Estimated by a model fitted to DFT

| formula | system | theory | remark | thermodynamic -2/-3 level above the valence band [eV] |
|---|---|---|---|---|
| ferroelectric orthorhombic HfO2 | Mn on Hf's site next to Sc on Hf's site | ML-HSE06 | shallow levels aren't counted | 3.3 |